# Machine-learning estimates for known or invented materials

| Formula | Space group | Method | Electron band mass [m₀] |
|---|---|---|---|
| ThAgPO | No. 129 | ML-r2SCAN meta-GGA | 0.274 |
| Al2ZnCdAg2Se6 | No. 8 | ML-r²SCAN+rVV10 | 0.162 |
| TcH3P2O2F2 | No. 2 | ML-r²SCAN+rVV10 | 7.6 |
| LaYZnAg2S5 | P-1 | ML-r2SCAN meta-GGA | 0.67 |
| CsCuAl2Te4 | No. 40 | ML-r²SCAN+rVV10 | 0.48 |
| Tl4BaSe7 | No. 127 | ML-r²SCAN+rVV10 | 0.31 |
| Sr2ZrTiN4 | No. 99 | ML-r2SCAN meta-GGA | 0.37 |
| CsKMgF4 | No. 107 | ML-r2SCAN meta-GGA | 0.52 |
| BiC3N3H6O6 | P-1 | ML-r²SCAN+rVV10 | 4.1 |
| Cs3NdHgGeTe6 | No. 2 | ML-r2SCAN meta-GGA | 0.74 |
| Eu2Si2As6 | No. 14 | ML-r²SCAN+rVV10 | 0.74 |
| CaZrSnO5 | C2/c | ML-r2SCAN meta-GGA | 0.47 |
| C4H2N4S4 | No. 15 | ML-r²SCAN+rVV10 | 3.7 |
| C30H18Ge6 | No. 63 | ML-r²SCAN+rVV10 | 1.04 |
| Sr3Mg2Au2P4 | P-3m1 | ML-r2SCAN meta-GGA | 0.53 |
| C6H15NO8 | No. 4 | ML-r²SCAN+rVV10 | 8.7 |